- Pt(110)/single-layer BiOBr junction: ML-r2SCAN+rVV10 unrelaxed W_sep 0.7 J m-2